Predictions of a model fitted to DFT:

Calculations on a K(110)/B-type pentoxide-structured Nb<sub>2</sub>O<sub>5</sub>(110) stack with ML-r2SCAN+rVV10 with HSE06 band edges yield an electron barrier of 0.28 eV.